Surrogate-model predictions for real and hypothetical materials (not calculations):

| Crystal | Symmetry | Method | Remark | Result |
|---|---|---|---|---|
| Ag$_{2}$Au$_{2}$GeSi | P3m1 | ML-DFT-r2SCAN | - | stiffness matrix element C$_{44}$ 14.7 GPa |
| Ba$_{8}$Sr$_{23}$NiO$_{32}$ | Pmmm | ML-DFT-r2SCAN | - | F$_{vib}$ including zero-point energy at 298 K -5 meV per atom |
| Ti$_{3}$Mo$_{3}$P$_{3}$O$_{20}$ | Fmm2 | ML-r2SCAN+U | - | modulus of elasticity in tension 180 GPa |
| Ca$_{2}$MgBiSi | Cmc2$_{1}$ | ML-r2SCAN+rVV10 | - | F$_{vib}$ including zero-point energy at 1000 K -412 meV per atom |
| a-Si$_{0.63}$W$_{0.37}$O$_{2.37}$ | - | ML-r2SCAN+rVV10 | a learned potential made the glass | average bond distance 1.732 Å |
| La$_{4}$NTe | P2/m | ML-r2SCAN+rVV10 | - | imaginary dielectric function ε$_{2}$ (interband only) at 2 eV 10.1 |
| cobalt aluminide (110) on strontium hafnate (001) | - | ML-r2SCAN+rVV10 | this method failed a lab check | Young–Dupré contact angle 116 degrees |
| Cs$_{6}$AgCl$_{8}$ | Fm$\bar{3}$m | ML-DFT-r2SCAN | - | magnetic moment 0.054 μB/atom |